# Output of a DFT surrogate for real and hypothetical materials (not simulated directly)

Task: estimate the ML-HSE06 result for Nb12FeO20 [I222].
Answer: electronic part of the polarisability (α<sub>el</sub>) 65.7 Å³ per formula unit

Task: estimate the ML-r2SCAN result for tetragonal Ga<sub>2</sub>Zn<sub>3</sub>Hf<sub>3</sub> [P4mm].
Answer: optical reflectivity R at 650 nm 51.9 %